# Predictions of a model fitted to DFT for possibly hypothetical materials

Within ML-r2SCAN+U, SrAl4Sb2O12 (I4/m) (at 300 K) is found to have a median relaxation time of heat-carrying phonons of 7.0 ps.
Within ML-r2SCAN+rVV10, tetragonal Sr2ThS6 (P4_2/nmc) is found to have an elastic stiffness C33 of 80 GPa.
Within ML-HSE06, rhombohedral GaO(OH) (gallium oxyhydroxide) (R3m) is found to have a normal-incidence reflectivity from ε_∞ of 0.080.
B on S's site in Bi2Se2S (R3m) (in the growth that favours it most) was studied in ML-r2SCAN+rVV10 with HSE06 band edges (remark: further charges may be stable), where its E_form at the VBM (q = 0) equals 2.84 eV.
tetragonal EuSn9H3WCO21 (P4_3) was studied in ML-r2SCAN+rVV10, where its elastic stiffness C66 equals 47.9 GPa.
monoclinic Mg2WO5 (C2/c) was studied in ML-r2SCAN, where its D_calc equals 5.95 g cm⁻³.
orthorhombic Ba2Ga(CN2)2N (Pmn2_1) was studied in ML-r2SCAN, where its average volume per atom equals 16.6 Å³/atom.
Within ML-r2SCAN+rVV10 shifted to the HSE06 gap, tetragonal Tl3BeBr5 (I4/mcm) is found to have a η_max of an ideal 0.5 μm thick solar cell (direct transitions only) of 0.3 %.